Estimated by a model fitted to DFT

With ML-predicted HSE06, we obtain for K on Zn's site next to W on Zn's site in zinc-blende ZnS (F-43m) a complex binding energy, K_Zn(-1) + W_Zn(+2) → K_Zn–W_Zn(+1) of 0.93 eV. With ML-HSE06, we obtain for I on O's site next to Zr on Ge's site in rutile GeO2 (P42/mnm) a binding energy (attraction positive) for I_O(+3) + Zr_Ge(0) → I_O–Zr_Ge(+3) of 0.41 eV. Calculations on a substitutional Ge impurity next to interstitial vanadium in Si-I with estimated HSE06 yield a pairing energy (energy released on pairing) for Ge_Si⁰ + vanadiumᵢ⁺ → (Ge_Si–vanadiumᵢ)⁺ of 0.06 eV. With ML-predicted HSE06, we obtain for Cr at an interstitial site with a single Ga vacancy as its nearest neighbour in zinc-blende GaP (F-43m) a complex binding energy for total charge -1 of 2.69 eV.